Estimated by a model fitted to DFT

When iron replacing hafnium paired with lithium in an interstitial position in baddeleyite-type HfO$_2$ is calculated with estimated HSE06, the E$_{bind}$ for Fermi energy at the conduction band edge (> 0 is attractive) is 0.65 eV. When sulfur replacing carbon paired with tungsten replacing carbon in 4H-SiC is calculated with ML-HSE06, the E$_{bind}$ for neutral defects (> 0 is attractive) is 0.47 eV. When Nb on Ga's site next to interstitial Cu in β-Ga2O3 (C2/m) is calculated with estimated HSE06, the E$_{bind}$ for Fermi level at the host's own trapped hole's level (> 0 is attractive) is -1.21 eV. We ran surrogate HSE06 on beryllium replacing indium paired with sodium replacing indium in zinc-blende InP and found that its E$_{bind}$ for (Be$_{\mathrm{In}}$–Na$_{\mathrm{In}}$)$^{0}$ formed from Be$_{\mathrm{In}}^{-}$ + Na$_{\mathrm{In}}^{0}$ + h⁺ (> 0 is attractive) is 0.63 eV. We ran ML-estimated HSE06 on arsenic replacing zirconium paired with chlorine replacing oxygen in baddeleyite (ZrO$_2$) and found that its E$_{bind}$ for (As$_{\mathrm{Zr}}$–Cl$_{\mathrm{O}}$)$^{0}$ formed from As$_{\mathrm{Zr}}^{-}$ + Cl$_{\mathrm{O}}^{+}$ (> 0 is attractive) is 1 eV. When lithium in an interstitial position paired with an oxygen self-interstitial in corundum (Al$_2$O$_3$) is calculated with estimated HSE06, the E$_{bind}$ for Fermi energy at mid-gap (> 0 is attractive) is 1.04 eV. When phosphorus replacing arsenic paired with potassium in an interstitial position in zinc-blende GaAs (F$\bar{4}$3m) is calculated with estimated HSE06, the E$_{bind}$ for Fermi energy at the valence band edge (> 0 is attractive) is -0.01 eV. We ran estimated HSE06 on Cd on Ga's site next to Y on Ga's site in wurtzite GaN (P63mc) and found that its E$_{bind}$ for Fermi energy at the conduction band edge (> 0 is attractive) is 0.01 eV.